Approximate values from a learned model for materials that may not exist

[ML-hybrid DFT (HSE06)] Y2WO6 (P212121, No. 19), chlorine dopant on an oxygen site (Cl_O) (remark: further charges may be stable): E(0/+) - E_VBM = 3.99 eV